Machine-learning estimates, not calculations

We ran estimated HSE06 on vacancy-mediated selenium diffusion on the phosphorus sublattice in indium phosphide (charge state +1) and found that its migration barrier is 2.33 eV. We ran ML-estimated HSE06 on oxygen on the tin site complexed with interstitial vanadium in romarchite (tin monoxide) (remark: shallow levels aren't counted) and found that its transition level above valence band (+2/+1) is 0.6 eV.